Task: estimate the ML-r2SCAN+rVV10 result for melt-quenched amorphous Hf0.7Y0.22Ta0.08O1.93 (remark: a learned potential made the glass).
Answer: formation energy -3.73 eV/atom

Q: What does ML-r2SCAN+rVV10 give for melt-quenched amorphous hafnium aluminum oxynitride (Al/(Hf+Al) = 0.16, N/(N+O) = 0.28) (remark: a learned potential made the glass)?
A: The formation energy is -3.06 eV/atom.

Task: estimate the ML-r2SCAN+rVV10 result for melt-quenched amorphous Ge0.3Te0.3Se0.15S0.25 (remark: a learned potential made the glass).
Answer: formation energy -0.12 eV/atom

Task: estimate the ML-r2SCAN+rVV10 result for melt-quenched amorphous Zr0.74Mg0.26O1.74 (remark: a learned potential made the glass).
Answer: formation energy -3.52 eV/atom